Neural-network predictions for materials that may not exist (not calculations):

With ML-DFT (r2SCAN), we obtain for melt-quenched amorphous Si-Mg-Zr-O-N (cation ratio Si:Mg:Zr = 70:19:11, N/(N+O) = 0.07) (remark: a learned potential made the glass) a total dielectric constant (electronic + ionic) of 6.56.
With ML-DFT (r2SCAN), we obtain for melt-quenched amorphous In$_{0.74}$P$_{0.22}$Zn$_{0.04}$O$_x$ (remark: a learned potential made the glass) a total dielectric constant (electronic + ionic) of 13.4.
With ML-DFT (r2SCAN), we obtain for amorphous As25Zn8Se67 (remark: a learned potential made the glass) a total dielectric constant (electronic + ionic) of 11.2.
With ML-DFT (r2SCAN), we obtain for melt-quenched amorphous Ta-Ca-O-N (cation ratio Ta:Ca = 84:16, N/(N+O) = 0.5) (remark: a learned potential made the glass) a total dielectric constant (electronic + ionic) of 23.8.
Calculations on melt-quenched amorphous Si$_{0.63}$Na$_{0.37}$O$_x$ with ML-DFT (r2SCAN) (remark: a learned potential made the glass) yield a total dielectric constant (electronic + ionic) of 5.49.
With ML-DFT (r2SCAN), we obtain for melt-quenched amorphous silicon tellurium oxide (Te/(Si+Te) = 0.21) (remark: a learned potential made the glass) a total dielectric constant (electronic + ionic) of 5.61.
With ML-DFT (r2SCAN), we obtain for melt-quenched amorphous Mg–Ge–As–Se (5 at.% Mg, 42 at.% Ge, 27 at.% As and 26 at.% Se) (remark: a learned potential made the glass) a total dielectric constant (electronic + ionic) of 19.6.
With ML-DFT (r2SCAN), we obtain for melt-quenched amorphous Si$_{0.67}$Zn$_{0.33}$O$_x$ (remark: a learned potential made the glass) a total dielectric constant (electronic + ionic) of 5.80.
Calculations on melt-quenched amorphous Ge–Sb (28 at.% Ge and 72 at.% Sb) with ML-DFT (r2SCAN) (remark: a learned potential made the glass) yield a total dielectric constant (electronic + ionic) of 33.9.
With ML-DFT (r2SCAN), we obtain for melt-quenched amorphous Sr–N–H (19 at.% Sr, 46 at.% N and 35 at.% H, 2.270 g/cc) (remark: a learned potential made the glass) a total dielectric constant (electronic + ionic) of 10.9.
With ML-DFT (r2SCAN), we obtain for melt-quenched amorphous silicon-carbon-nitrogen (88 at.% Si, 6 at.% C and 6 at.% N, 2.336 g/cc) (remark: a learned potential made the glass) a total dielectric constant (electronic + ionic) of 17.2.
Calculations on melt-quenched amorphous Zn$_{0.61}$In$_{0.2}$Si$_{0.19}$O$_x$ with ML-DFT (r2SCAN) (remark: a learned potential made the glass) yield a total dielectric constant (electronic + ionic) of 11.6.
With ML-DFT (r2SCAN), we obtain for melt-quenched amorphous In$_{0.53}$W$_{0.25}$Al$_{0.22}$O$_x$ (remark: a learned potential made the glass) a total dielectric constant (electronic + ionic) of 13.7.
With ML-DFT (r2SCAN), we obtain for melt-quenched amorphous Si$_9$N (2.255 g/cc) (remark: a learned potential made the glass) a total dielectric constant (electronic + ionic) of 16.1.
Calculations on melt-quenched amorphous Al$_{0.53}$Si$_{0.32}$P$_{0.15}$O$_x$ with ML-DFT (r2SCAN) (remark: a learned potential made the glass) yield a total dielectric constant (electronic + ionic) of 5.50.
Calculations on amorphous S67Zn21Sb12 oxide with ML-DFT (r2SCAN) (remark: a learned potential made the glass) yield a total dielectric constant (electronic + ionic) of 7.7.
With ML-DFT (r2SCAN), we obtain for amorphous Al90Ir10 oxynitride with 15% N (remark: a learned potential made the glass) a total dielectric constant (electronic + ionic) of 9.6.
Calculations on melt-quenched amorphous Ti$_{0.52}$Sr$_{0.48}$O$_x$ with ML-DFT (r2SCAN) (remark: a learned potential made the glass) yield a total dielectric constant (electronic + ionic) of 16.5.
With ML-DFT (r2SCAN), we obtain for melt-quenched amorphous indium tin gallium oxide (In$_{0.52}$Sn$_{0.33}$Ga$_{0.15}$O$_{1.665}$) (remark: a learned potential made the glass) a total dielectric constant (electronic + ionic) of 15.2.
With ML-DFT (r2SCAN), we obtain for melt-quenched amorphous Bi$_{0.56}$W$_{0.27}$Hf$_{0.17}$O$_x$ (remark: a learned potential made the glass) a total dielectric constant (electronic + ionic) of 21.2.
Calculations on amorphous Hf63Al16Zr13Y8 oxide with ML-DFT (r2SCAN) (remark: a learned potential made the glass) yield a total dielectric constant (electronic + ionic) of 18.4.
Calculations on melt-quenched amorphous Zr$_{0.72}$Al$_{0.16}$Y$_{0.07}$Ti$_{0.05}$O$_x$ with ML-DFT (r2SCAN) (remark: a learned potential made the glass) yield a total dielectric constant (electronic + ionic) of 21.3.
Calculations on melt-quenched amorphous La$_{0.52}$Ti$_{0.31}$Y$_{0.17}$O$_x$ with ML-DFT (r2SCAN) (remark: a learned potential made the glass) yield a total dielectric constant (electronic + ionic) of 23.3.
With ML-DFT (r2SCAN), we obtain for melt-quenched amorphous Zr–B–H (59 at.% Zr, 30 at.% B and 11 at.% H, 2.004 g/cc) (remark: a learned potential made the glass) a total dielectric constant (electronic + ionic) of 16.3.